Properties predicted by machine learning for real and hypothetical materials (not simulated directly).

ML-r2SCAN+rVV10 with HSE06 band edges predicts that the W(110) (Im-3m)/NaBr(100) (Fm-3m) interface (remark: this method failed a lab check) has a hole barrier height of 3.74 eV. ML-r2SCAN+U predicts that MnFe2TeO8 [Cmmm, no. 65] (calculated at 300 K) has a percentage contribution of tunneling to thermal conductivity of 1.7. ML-r2SCAN+rVV10 predicts that R-3m KPrS2(10-14) on P-3m1 CaMg2Sb2(0001) has an interfacial dipole shift of -0.83 eV. ML-r²SCAN predicts that La3Ti11 [Immm] has an absorptive part of the interband relative permittivity at 1.25 eV of 41.0.